Estimated by a model fitted to DFT

Within estimated HSE06, the B_Al-Fe_i complex in wurtzite AlN (remark: shallow levels aren't counted) is found to have a E(0/-1) − E_VBM of 5.48 eV.